| Crystal | Space group | Theory | Direction-averaged linear expansion coefficient αL(300 K) computed with the r2SCAN functional [10⁻⁶/K] |
|---|---|---|---|
| hexagonal Mn3Ge3Au4N4 | P63/mmc | ML-r2SCAN, quasi-harmonic to first order | 12.8 |